Within ML-r2SCAN+rVV10, C18H10N2O (P-1) is found to have a rigidity modulus of 6 GPa. Within an ML model of a dielectric-dependent hybrid+SOC, the junction between β-Al0.5In0.5GaO3 and β-Ga2O3, pseudomorphic on β-Ga2O3(001) (remark: this method failed a lab check) is found to have a ΔE_c (β-Ga2O3 relative to β-Al0.5In0.5GaO3) of 0.0 eV. A pair of C_N and N_C antisite defects in C16H12Pd2N8 (P-1) (charge: 0) was studied in ML-r2SCAN+rVV10, where its site-exchange energy for two neighboring atoms equals 0.8 eV. the (101) ordered Ba0.5Sr0.5NiGe surface (Imm2) was studied in ML-DFT (r2SCAN), where its workfunction equals 3.0 eV. Within ML-r2SCAN+rVV10, double-layer PdBr4 (remark: this method failed a lab check) is found to have a separation energy per unit area of 0.25 J/m². Within ML-DFT (r2SCAN), the (110) surface of PdNi2BeSb2 (I-42d) is found to have a workfunction of 4.7 eV. Within ML-r2SCAN+rVV10 with HSE06 band edges, the cubic YZn (111)/trigonal Si3N4 (10-10) contact (remark: this method failed a lab check) is found to have an n-type barrier height of 3.4 eV. N on Se's site in RbAgSe4 (P212121) was studied in ML-hybrid DFT (HSE06) (remark: further charges may be stable), where its E(+/0) - E_VBM equals 0.3 eV.